Estimates, from a fitted model

# ML-estimated band gap [eV]; ML-estimated volume per atom [Å³]; ML-estimated modulus of elasticity [gigapascals]; ML-estimated thermal conductivity [W/(m K)]; ML-estimated bulk modulus [gigapascals]
CsErO2 4.74 18.17 120 2.08 88
CsCrCO6 (space group P21/c) 2.18 16.77 22 1.67 18.0
K0.97Na0.03SmS2 3.60 26.8 67 2.80 44.0
Zr6H2O13 5.08 11.18 210 3.25 174
CaMnSeO 2.62 19.62 68 2.97 60
Gd3ZrCr5S6O11 1.82 14.61 130 2.66 98
Cs4Hf3S14 2.58 28.7 29 1.11 21.5
Sr2.76La0.24PAs 1.36 30.1 65 1.05 44.6
ZrWO5 3.80 16.51 100 3.91 79
Gd4Ti(SO)4 1.11 17.76 120 1.56 97
Ba3Sb2Se9 1.50 30.4 36 0.66 26.0
SrYAgO3 (space group #12) 3.57 16.48 100 2.64 99
Lu0.9Tb0.1MnO3 1.18 11.82 200 2.75 177
Ba3.4Sr0.6Sb3S8Cl 2.00 28.3 45 0.62 33.4
KVCuO4 1.76 14.07 67 2.37 53
NdBi1.94Gd0.06ClO4 2.30 17.13 90 1.69 73
SrCa3MnO6 2.35 12.78 180 2.19 126
Cs9CaAs3S5O16 4.50 21.5 33 0.73 26.9
Cu3CrN6C6 (space group #2) 2.77 16.20 34 2.08 29.8
YAgSnS4 1.65 23.2 58 1.21 64
P2Ti2Te2Se3 0.52 23.3 55 1.51 35.8
KScCdTe3 1.43 32.3 34 0.88 23.6
CoFeO2 (space group #166) 2.40 10.48 160 11.8 168
Cd0.95Ca0.05F2 6.93 13.13 80 3.00 99